About these data: all values are estimated by a machine-learned model of the named method and are neither calculated nor measured. Some random noise has been added.

Here the total vacancy-dopant binding energy for a vacancy decorated with two Sn on adjacent substitutional sites in silicon (remark: all defects neutral) is given by ML-HSE06 as about 1.66 eV.
ML-HSE06 binding energy (cost of moving the two defects far apart, all species neutral) for a pair of adjacent defects in zinc-blende GaSb comprising a single Fe interstitial and Li at an interstitial site: 0.9 eV.
Evaluating the total association energy (energy released when the vacancy and all dopants come together, all species neutral) for a vacancy with one Sn and one B on neighbouring lattice sites in Si (Fd-3m) with ML-HSE06 gives about 2.0 eV.
For the Sc interstitial at the buried interface of Y (hcp)-covered Ge(001) (remark: an idealized interface), the interface segregation energy at the ML-r2SCAN level of theory is -1.8 eV.
The ML-r2SCAN interfacial dopant segregation energy for interstitial Au located at the Ge(001)/Yb3Si5 boundary (remark: an idealized interface) is -2.2 eV.
The ML-HSE06 functional places the defect-pair binding energy (all species neutral, positive for attraction) for a defect pair in Si with an interstitial Hf atom next to an extra Mn atom between lattice sites at 1.1 eV.
For a system consisting of a substitutional Ca atom adjacent to C at an interstitial site in silicon, the ML-HSE06 defect-pair binding energy (all species neutral, positive for attraction) is about 2.4 eV.
Next is an interstitial Al atom and the Zr_Si substitutional defect on neighbouring sites in SiGe, ordered as zinc blende (the real alloy is random), where ML-HSE06 puts the pair stabilization energy (energy saved by combining two neutral defects into a neutral complex) at 3.1 eV.
The value we adopt for the ML-r2SCAN interface segregation energy (referenced to the dopant inside the semiconductor, negative if the best interface site attracts it) of Mn at an interstitial site at the Si(110) face beneath a layer of Y2Au (remark: an idealized interface) is -1.9 eV.
